Machine-learning estimates, not calculations

| compound | functional | remark | result |
|---|---|---|---|
| cubic CsPbCl3(110)/cubic La2O3(110) stack | surrogate r2SCAN+rVV10 | - | work of separation (WoS) 0.71 J m-2 |
| orthorhombic TiSi(110)/β-W(110) stack | surrogate r2SCAN+rVV10 | - | work of separation (WoS) 5.54 J m-2 |
| CsCl-type NdZn(100)/orthorhombic K2S3(010) stack | surrogate r2SCAN+rVV10 | this method failed a lab check: work of separation | work of separation (WoS) 2.38 J m-2 |
| tetragonal Ti5Te4(110)/B2 ErMg(110) stack | surrogate r2SCAN+rVV10 | - | work of separation (WoS) 1.54 J m-2 |
| orthorhombic W2C(101)/bcc Mo(110) stack | surrogate r2SCAN+rVV10 | - | work of separation (WoS) 5.02 J m-2 |
| rhombohedral PtTe(0001)/α-BaCu2S2(101) stack | surrogate r2SCAN+rVV10 | this method failed a lab check: work of separation | work of separation (WoS) 0.64 J m-2 |
| hcp Os(10-11)/monoclinic LuNbO4(22-1) stack | surrogate r2SCAN+rVV10 | this method failed a lab check: work of separation | work of separation (WoS) 1.81 J m-2 |
| orthorhombic NaAlF4(010)/rhombohedral NaNO3(10-11) stack | surrogate r2SCAN+rVV10 | - | work of separation (WoS) 0.38 J m-2 |
| P42/mnm CoGa3(100) on Fm-3m TaN(100) | surrogate r2SCAN+rVV10 | - | work of separation (WoS) 2.17 J m-2 |
| Pca21 ZrO2(100) on I4/mmm Ba4Sb2O(001) | surrogate r2SCAN+rVV10 | - | work of separation (WoS) 0.99 J m-2 |
| I4/mcm Hf2Si(211) on Fm-3m Co2FeAl(111) | surrogate r2SCAN+rVV10 | - | work of separation (WoS) 4.54 J m-2 |
| Pnma Pt3Ge2(100) on R-3m SrCN2(11-20) | surrogate r2SCAN+rVV10 | this method failed a lab check: work of separation | work of separation (WoS) 1.08 J m-2 |
| cubic Cs2PbCl6(110)/TiO2(101) (I41/amd) stack | surrogate r2SCAN+rVV10 | - | work of separation (WoS) 0.34 J m-2 |
| Fm-3m Ag(100) on Fm-3m Ca(100) | surrogate r2SCAN+rVV10 | - | work of separation (WoS) 1.65 J m-2 |
| cubic Ir(110)/orthorhombic BaTiO3(100) stack | surrogate r2SCAN+rVV10 | this method failed a lab check: work of separation | work of separation (WoS) 2.2 J m-2 |
| cubic Ta3Al2C(100)/bcc Ra(100) stack | surrogate r2SCAN+rVV10 | - | work of separation (WoS) 1.71 J m-2 |
| cubic AlAs(110)/trigonal Sm2O2Se(01-11) stack | surrogate r2SCAN+rVV10 | - | work of separation (WoS) 0.9 J m-2 |
| P6/mmm LaCu2(0001) on C2/m As2Te3(001) | surrogate r2SCAN+rVV10 | this method failed a lab check: work of separation | work of separation (WoS) 2.19 J m-2 |
| orthorhombic KO(110)/orthorhombic InS(100) stack | surrogate r2SCAN+rVV10 | - | work of separation (WoS) 0.61 J m-2 |
| hexagonal WC(10-10)/zinc-blende BeTe(110) stack | surrogate r2SCAN+rVV10 | this method failed a lab check: work of separation | work of separation (WoS) 1.14 J m-2 |
| brownmillerite Ba2In2O5(100)/cubic BaSnO3(110) stack | surrogate r2SCAN+rVV10 | - | work of separation (WoS) 2.61 J m-2 |
| Pmna PdP2O6(010) on Fmmm Rb2P3(111) | surrogate r2SCAN+rVV10 | - | work of separation (WoS) 1.09 J m-2 |
| fcc Rh(111)/tetragonal BaS3(100) stack | surrogate r2SCAN+rVV10 | this method failed a lab check: work of separation | work of separation (WoS) 2.36 J m-2 |
| P213 PtAl(100) on P4/mbm YB4(001) | surrogate r2SCAN+rVV10 | - | work of separation (WoS) 2.99 J m-2 |
| Fd-3m MgCu2(111) on R-3m Ca2PI(0001) | surrogate r2SCAN+rVV10 | this method failed a lab check: work of separation | work of separation (WoS) 0.39 J m-2 |
| tetragonal NbPd3(001)/pyrochlore La2Sn2O7(100) stack | surrogate r2SCAN+rVV10 | this method failed a lab check: work of separation | work of separation (WoS) 2.8 J m-2 |
| P-6m2 WC(10-10) on P-3m1 BaMg2Sb2(0001) | surrogate r2SCAN+rVV10 | this method failed a lab check: work of separation | work of separation (WoS) 1.37 J m-2 |
| F-43m GaN(110) on P-3m1 CaI2(0001) | surrogate r2SCAN+rVV10 | - | work of separation (WoS) 0.24 J m-2 |
| hexagonal NiSb(10-11)/orthorhombic Ta3N5(023) stack | surrogate r2SCAN+rVV10 | this method failed a lab check: work of separation | work of separation (WoS) 1.72 J m-2 |
| Cr(110)/Nb-ended NbB2(0001) interface | surrogate r2SCAN+rVV10 | this method has passed no lab check, and failed one on pairs that react | interfacial cleavage energy 4.81 J m-2 |
| P21/m Ir4Si5(100) on Fm-3m Ir(111) | surrogate r2SCAN+rVV10 | - | work of separation (WoS) 3.71 J m-2 |
| MAX-phase Ti2AlN(0001)/δ-Ni2Si(100) stack | surrogate r2SCAN+rVV10 | - | work of separation (WoS) 4.82 J m-2 |